Estimates, from a fitted model

Columns: ML-estimated dielectric constant; ML-estimated volume per atom [Å^3]
tetragonal Nd$_2$MgO$_4$ (I4/mmm) = 24.1 13.2
PbCdI6 = 11.4 40
SrClI = 8.8 32
Pr$_2$CoPO$_6$ = 15.9 12.0
Sr$_2$CoSe$_2$O$_7$ = 9.6 14.8
Bi$_{0.4}$Tb$_{0.6}$I$_3$ = 8.1 42
K$_{0.75}$Cs$_{0.25}$I = 5.1 47
Ba0.85Ca0.15ZrO3 = 53 14.5
rhombohedral Cr$_{0.96}$Ga$_{1.04}$O$_3$ (R$\bar{3}$c) = 16.0 9.5
Zn3Cr2S11P2 = 9.3 21
Ba4GdIn3O10 = 18.9 16.9
Sr$_9$Ir$_7$O$_{23}$ = 19.5 13.0
bromine trichloride = 3.69 29
Ba$_2$HoNbLa$_{0.0072}$Ce$_{0.0108}$O$_{6.036}$ = 39.8 15.0
Na3B2F9 = 4.79 12.2
Cs2TiTl3Br15 = 11.2 36